Machine-learning estimates, not calculations

ML-predicted HSE06 hybrid DFT run on monoclinic ZrO₂, nearest-neighbor In_Zr–Hf_Zr pair finished: E_b (energy released on pairing) for Hf_Zr⁰ + In_Zr⁻¹ ⇌ (Hf_Zr-In_Zr)⁻¹ = 0.01 eV
estimated r2SCAN meta-GGA run on monoclinic HfO₂ (space group P2₁/c, #14), diffusion of O-site Si via O vacancies, charge state +2 finished: migration barrier = 2.7 eV
surrogate HSE06 hybrid DFT run on 3C-SiC (space group F-43m), B on C's site next to Ge on Si's site (remark: shallow levels aren't counted) finished: acceptor level (0/-1) above E_v = 0.77 eV